According to ML-r²SCAN, MgZnMn₄Se₈ in C2/m, #12 has a λ × ρ_0 of 49.7 ×10⁻¹⁶ Ω m².

At the ML-r²SCAN level, ScAu₃ in Pmmn, #59 shows a dielectric loss factor ε″ at 633 nm wavelength of 14.9.

According to ML-r²SCAN with HSE06 band edges, P substituting for O (PO) in Mg₆GeO₈ in Fm3̄m, #225 (Δμ at the growth limit of lowest defect ΔH_f) (remark: further charges may be stable) has a formation energy E_f of the defect with charge -1 for a Fermi level at the top of the valence band of 9.22 eV.

At the ML-r²SCAN level, VTe in P6₃/mmc, #194 shows a ν of 0.231.

At the ML-r²SCAN level, Al5P3Pb2Se8S in Pmm2 shows a conduction-band polaron mass of 0.77 m₀.

According to ML-r²SCAN, Rh₄Al₃Sn in R3̄m, #166 has an ε_2^inter(1.5 eV) of 15.7.

At the ML-r²SCAN level, NiZn₂Ga in P6₃/mmc, #194 shows an ε_2^inter(3 eV) of 18.3.

At the ML-r²SCAN+rVV10 level, Pr₂C₂I in C2/c, #15 shows an energy of cohesion of 5.92 eV/atom.

At the ML-r²SCAN level, Sr2Ni2Bi2PbO14 in Amm2 shows a paramagnetic Curie temperature θ_p of -29 K.

According to ML-r²SCAN, Ge₁₂H₁₄Cl₂O₆S in C2/c, #15 has a non-SOC r2SCAN band gap of 2.96 eV.

According to ML-r²SCAN+rVV10, GaOs₂O₈ in P3̄, #147 has a spin polarization P at the Fermi energy of 97 %.

According to ML-r²SCAN shifted to the HSE06 gap, RbNa₂BN₂ in I4/mmm, #139 has a refractive index at 589 nm (E ⊥ c) of 1.77.